Estimated by a model fitted to DFT

| Crystal | Case | Method | Migration energy [eV] |
|---|---|---|---|
| GaAs | C substituting As and migrating via a As vacancy, q = -1, zinc-blende | estimated HSE06 | 2.54 |